compound & method & remark & result \\
\hline
Hg0.5625Zn0.3125Mg0.125Se/InP interface, pseudomorphic on InP(001) & ML-HSE06 + SOC & this method failed a lab check & valence-band edge of Hg0.5625Zn0.3125Mg0.125Se above that of InP 0.0 eV \\
Al0.75Ga0.25As0.5625Sb0.4375/InSb on InP(001) & ML-HSE06 + SOC & this method failed a lab check & valence-band edge of Al0.75Ga0.25As0.5625Sb0.4375 above that of InSb -1.1 eV \\
AlxGa1−xAs (x = 0.125)/In0.5Ga0.5As0.75P0.25 interface, pseudomorphic on InP(110) & ML-HSE06 + SOC & this method failed a lab check & valence-band edge of Al0.125Ga0.875As above that of In0.5Ga0.5As0.75P0.25 0.1 eV \\
In0.125Al0.6875Ga0.1875N/AlN interface, pseudomorphic on GaN(10−10) & ML-HSE06 + SOC & this method failed a lab check & valence-band edge of In0.125Al0.6875Ga0.1875N above that of AlN 0.3 eV \\